Estimates from a network trained on simulations for real and hypothetical materials (not first-principles results)

[ML-r2SCAN+U and HSE06] C1 Fe1 O3 in C2/c, no. 15: static dielectric constant = 7.4
[ML-r2SCAN meta-GGA] Ba1 F8 Pb1 Sr2 in R-3m, no. 166 (remark: without LO-TO splitting): top zone-centre optical mode = 334 cm⁻¹
[ML-r2SCAN meta-GGA] a-Si–B–O–N (23.3 at.% Si, 15.5 at.% B, 44.1 at.% O and 17.1 at.% N) (remark: a learned potential made the glass): ε(0) = 4.45
[ML-r2SCAN meta-GGA] Ir with Na in solid solution (750 K): grain boundary segregation free energy = -0.90 eV
[ML-r2SCAN meta-GGA] B1 H3 N7 Si2 Y1(10-1) in P21/c, no. 14: ionization potential = 5.24 eV
[ML-r2SCAN meta-GGA] a-Si–Zr–Bi–Mg–O–N (16.6 at.% Si, 13.6 at.% Zr, 5.7 at.% Bi, 1.9 at.% Mg, 44.8 at.% O and 17.4 at.% N) (remark: a learned potential made the glass): ε(0) = 15.2
[ML-r2SCAN meta-GGA] In7Pt5 in P2, neutral Pt vacancy, Pt-rich: formation energy E_f = 0.98 eV
[ML-r2SCAN+U] Nd8Cr7IrO24 in P-1, (1-11) surface (remark: 4f levels left out): ionization potential = 4.81 eV
[ML-HSE06 hybrid DFT] Ac2 O4 Zn1(113) in P42/ncm, no. 138, from the bulk band edges: ionization potential = 4.74 eV
[ML-HSE06 with spin-orbit coupling] Bi5 Fe2 In3 in Ibam, no. 72: predicted E_gap = 0.00 eV
[ML-r2SCAN+rVV10] a-Hf–Zr–O–N (36.2 at.% Hf, 1.9 at.% Zr, 33.4 at.% O and 28.5 at.% N) (remark: a learned potential made the glass): tensile modulus = 166 GPa
[an ML model of a dielectric-dependent hybrid + spin-orbit coupling] KNbxSb1−xO3 (x = 0.75)/KNbO3 heterostructure, strained to KTa0.75Nb0.25O3 (001) (remark: this method failed a lab check): conduction band offset (KNbO3 relative to KNb0.75Sb0.25O3) = -0.09 eV
[ML-G0W0 with spin-orbit coupling] TiAs2O7 in C2: predicted E_gap = 5.27 eV
[ML-r2SCAN meta-GGA] Au1 Ca1 P1(100) in P213, no. 198: surface energy = 0.72 J/m²
[ML-HSE06 hybrid DFT] Ga12 Hg5 Mg2 Sb12 Te7 in P1, no. 1: predicted E_gap = 0.79 eV
[ML-r2SCAN+rVV10] C1 In2 Mn1 N2 O3(10-10) in P-6m2, no. 187: surface energy = 0.90 J/m²